Machine-learning estimates, not calculations

Compound  Theory  Remark  Work of separation [J/m²]
tetragonal TaAs(103)/hexagonal YbSi₂(101̄1)  ML-estimated r2SCAN+rVV10  -  1.5
orthorhombic HfGe₂(001)/orthorhombic PdGe(011)  ML-estimated r2SCAN+rVV10  -  1.8
tetragonal Ni₃P(110)/orthorhombic Cs₂P₃(111)  ML-estimated r2SCAN+rVV10  this method failed a lab check: work of separation  0.9
tetragonal Mo₂N(001)/cubic Au(110)  ML-estimated r2SCAN+rVV10  -  2.8
Imma Zn2SnO4(010) [spinel (110)] on Pnnm CaCl2(010)  ML-estimated r2SCAN+rVV10  -  1
orthorhombic Ti₃B₄(001)/GaSe(0001) (P6̄m2)  ML-estimated r2SCAN+rVV10  this method failed a lab check: work of separation  1.3
orthorhombic Pt₂Ge₃(100)/cubic Co₂FeAl(111)  ML-estimated r2SCAN+rVV10  -  3.8
cubic ZnAl₂O₄(110)/tetragonal AgInS₂(110)  ML-estimated r2SCAN+rVV10  -  1.2
orthorhombic RuSb₂(101)/cubic CdTe(110)  ML-estimated r2SCAN+rVV10  -  0.9
cubic NbIr₃(100)/tetragonal Si₃Ge(110) [diamond structure (100)]  ML-estimated r2SCAN+rVV10  this method failed a lab check: work of separation  4.5
cubic Li₂AgSb(100)/cubic LiI(100)  ML-estimated r2SCAN+rVV10  -  0.3
P63mc Ru7B3(10-10) on P4/mmm CoPt(001)  ML-estimated r2SCAN+rVV10  -  4.5
hexagonal CuS(0001)/tetragonal OsAl₂(001)  ML-estimated r2SCAN+rVV10  this method failed a lab check: work of separation  2.5
tetragonal Zr₅Te₄(110)/cubic SmRh(100)  ML-estimated r2SCAN+rVV10  -  2.2
Au(111) on Sc-ended ScB₂(0001)  ML-estimated r2SCAN+rVV10  this method has passed no lab check, and failed one on pairs that react  3.4
cubic ThRh₃(100)/rhombohedral NaHF₂(011̄2)  ML-estimated r2SCAN+rVV10  this method failed a lab check: work of separation  0.4
cubic Mo(110)/monoclinic ScNbO₄(111̄)  ML-estimated r2SCAN+rVV10  this method failed a lab check: work of separation  1.9
cubic HfRu(100)/trigonal Ta₂C(0001)  ML-estimated r2SCAN+rVV10  -  5.7
cubic Fe(111)/cubic MgO(100)  ML-estimated r2SCAN+rVV10  this method failed a lab check: work of separation  0.9
tetragonal W₂B(211)/cubic GeTe(100)  ML-estimated r2SCAN+rVV10  this method failed a lab check: work of separation  2.6
Pm-3m SrTl(100) on P63/mmc YSF(0001)  ML-estimated r2SCAN+rVV10  this method failed a lab check: work of separation  1.2
P42/mnm MoO2(100) on P6222 NbSi2(0001)  ML-estimated r2SCAN+rVV10  -  2.2
cubic Cr(110)/tetragonal AlInP₂(100) [zincblende (110)]  ML-estimated r2SCAN+rVV10  this method failed a lab check: work of separation  2.6
trigonal BaMg₂P₂(0001)/hexagonal Si₃N₄(101̄0)  ML-estimated r2SCAN+rVV10  -  2.3
cubic Co₂MnSn(110)/cubic V(110)  ML-estimated r2SCAN+rVV10  -  5.2
Pnnm PtGe2(110) on Fm-3m LiH(100)  ML-estimated r2SCAN+rVV10  this method failed a lab check: work of separation  0.4
orthorhombic Y₃Ge₅(010)/tetragonal ZrO₂(001)  ML-estimated r2SCAN+rVV10  this method failed a lab check: work of separation  1.1
P63/mmc Co(0001) on R-3m RbTbSe2(0001)  ML-estimated r2SCAN+rVV10  this method failed a lab check: work of separation  0.5
rhombohedral Bi(011̄2)/cubic YH₂(111)  ML-estimated r2SCAN+rVV10  -  1.4
cubic Mo₃Ga(110)/cubic Bi₄Si₃O₁₂(110)  ML-estimated r2SCAN+rVV10  this method failed a lab check: work of separation  2.7
Ni(001) on MoB₂(011̄2)  ML-estimated r2SCAN+rVV10  this method has passed no lab check, and failed one on pairs that react  4.3
Fm-3m GeTe(110) on F-43m CdSe(100)  ML-estimated r2SCAN+rVV10  -  0.4